Estimates for ideal, clean interfaces

Pd3Sn(111) (Pm-3m) grown on MoO2(100) (P42/mnm) by estimated r2SCAN+rVV10 → work of separation per unit area 1.1 J m⁻²
Fd-3m HfMo2(111) on P63/mmc Dy(0001) by estimated r2SCAN+rVV10 → work of separation per unit area 3.7 J m⁻²
Mo2N(001) (I41/amd) grown on FeRh(100) (Pm-3m) by estimated r2SCAN+rVV10 → work of separation per unit area 4.7 J m⁻²
LaCuO3(11-20) (R-3c) grown on Cu3NbS4(110) (P-43m) by estimated r2SCAN+rVV10 (remark: this method failed a lab check: work of separation) → work of separation per unit area 1.4 J m⁻²
LuN(100) (Fm-3m) grown on ZrO2(100) (Pca21) by estimated r2SCAN+rVV10 → work of separation per unit area 1.6 J m⁻²
Ga(010)/Si-terminated W5Si3(110) stack by estimated r2SCAN+rVV10 (remark: this method has passed no lab check, and failed one on pairs that react) → interface separation energy 2 J m⁻²
PdCoO2(0001) (R-3m) grown on Ba3P2O8(0001) (R-3m) by estimated r2SCAN+rVV10 (remark: this method failed a lab check: work of separation) → work of separation per unit area 1.1 J m⁻²
Ta2B(001) (I4/mcm) grown on SrHfO3(010) (Pnma) by estimated r2SCAN+rVV10 (remark: this method failed a lab check: work of separation) → work of separation per unit area 2.6 J m⁻²